Machine-learning estimates for real and hypothetical materials

With ML-r2SCAN meta-GGA, we obtain for TlCrSe2 (Fmm2) a mh of 0.6 m₀.
Calculations on Cs₂NaAs (P6₃/mmc) with ML-r2SCAN+rVV10 yield a mh of 2.9 m₀.